Approximate values from a learned model for materials that may not exist

Hf9Ti4Bi4Sb8Pt8 in P-1 was studied in ML-r2SCAN, where its predicted band gap equals 0.47 eV.
Within ML-r2SCAN, Gd2Zr2O7 in Fd-3m is found to have a predicted band gap of 3.60 eV.